At the ML-r2SCAN+rVV10 level, the FeC2N2S2 homobilayer (remark: this method failed a lab check) shows a work of separation W_sep of 0.22 J/m2. According to ML-r2SCAN+rVV10, the ZnAsS3 homobilayer (remark: this method failed a lab check) has a work of separation W_sep of 0.27 J/m2. At the ML-r2SCAN+rVV10 level, the TaI2Te2 homobilayer (remark: this method failed a lab check) shows a work of separation W_sep of 0.26 J/m2. According to ML-r2SCAN+rVV10, bilayer MnSiS4 (remark: this method failed a lab check) has a work of separation W_sep of 0.28 J/m2. At the ML-r2SCAN+rVV10 level, the CaI2 homobilayer (remark: this method failed a lab check) shows a work of separation W_sep of 0.16 J/m2. At the ML-r2SCAN+rVV10 level, the InSiTe3 homobilayer (remark: this method failed a lab check) shows a work of separation W_sep of 0.26 J/m2. According to ML-r2SCAN+rVV10, bilayer ZnCoTe4 (remark: this method failed a lab check) has a work of separation W_sep of 0.57 J/m2. At the ML-r2SCAN+rVV10 level, bilayer BaCl2 (remark: this method failed a lab check) shows a work of separation W_sep of 0.29 J/m2. At the ML-r2SCAN+rVV10 level, the NbPS3 homobilayer (remark: this method failed a lab check) shows a work of separation W_sep of 0.28 J/m2. At the ML-r2SCAN+rVV10 level, the LuOBr homobilayer (remark: this method failed a lab check) shows a work of separation W_sep of 0.27 J/m2. According to ML-r2SCAN+rVV10, the BaHgF4 homobilayer (remark: this method failed a lab check) has a work of separation W_sep of 0.41 J/m2. At the ML-r2SCAN+rVV10 level, the FePSe3 homobilayer (remark: this method failed a lab check) shows a work of separation W_sep of 0.28 J/m2. According to ML-r2SCAN+rVV10, the InTe homobilayer (remark: this method failed a lab check) has a work of separation W_sep of 0.23 J/m2. At the ML-r2SCAN+rVV10 level, the Sb2TeSe2 homobilayer (remark: this method failed a lab check) shows a work of separation W_sep of 0.31 J/m2. At the ML-r2SCAN+rVV10 level, a stack of two Ni monolayers (remark: this method failed a lab check) shows a work of separation W_sep of 0.40 J/m2. At the ML-r2SCAN+rVV10 level, the SbOBr homobilayer (remark: this method failed a lab check) shows a work of separation W_sep of 0.28 J/m2. According to ML-r2SCAN+rVV10, bilayer PuTe (remark: this method failed a lab check) has a work of separation W_sep of 0.37 J/m2. At the ML-r2SCAN+rVV10 level, the NbGeTe3 homobilayer (remark: this method failed a lab check) shows a work of separation W_sep of 0.32 J/m2. At the ML-r2SCAN+rVV10 level, the CoPtTe4 homobilayer (remark: this method failed a lab check) shows a work of separation W_sep of 0.72 J/m2. According to ML-r2SCAN+rVV10, bilayer black P (remark: this method failed a lab check) has a work of separation W_sep of 0.37 J/m2. According to ML-r2SCAN+rVV10, bilayer Ti2PTe2 (remark: this method failed a lab check) has a work of separation W_sep of 0.37 J/m2. At the ML-r2SCAN+rVV10 level, bilayer SiTe2 (remark: this method failed a lab check) shows a work of separation W_sep of 0.30 J/m2. According to ML-r2SCAN+rVV10, the Sb2TeS2 homobilayer (remark: this method failed a lab check) has a work of separation W_sep of 0.30 J/m2. According to ML-r2SCAN+rVV10, the NiAl2Se4 homobilayer (remark: this method failed a lab check) has a work of separation W_sep of 0.26 J/m2. According to ML-r2SCAN+rVV10, bilayer SnI4O12 (remark: this method failed a lab check) has a work of separation W_sep of 0.73 J/m2. According to ML-r2SCAN+rVV10, bilayer BiTe2S (remark: this method failed a lab check) has a work of separation W_sep of 0.36 J/m2. At the ML-r2SCAN+rVV10 level, the NiTe3 homobilayer (remark: this method failed a lab check) shows a work of separation W_sep of 0.53 J/m2. At the ML-r2SCAN+rVV10 level, the VF4 homobilayer (remark: this method failed a lab check) shows a work of separation W_sep of 0.27 J/m2. According to ML-r2SCAN+rVV10, the TiO2 homobilayer (remark: this method failed a lab check) has a work of separation W_sep of 0.38 J/m2. At the ML-r2SCAN+rVV10 level, bilayer Lu2GeI2 (group 166) (remark: this method failed a lab check) shows a work of separation W_sep of 0.24 J/m2. At the ML-r2SCAN+rVV10 level, bilayer YCBr (remark: this method failed a lab check) shows a work of separation W_sep of 0.23 J/m2. According to ML-r2SCAN+rVV10, bilayer HgPSe3 (remark: this method failed a lab check) has a work of separation W_sep of 0.27 J/m2.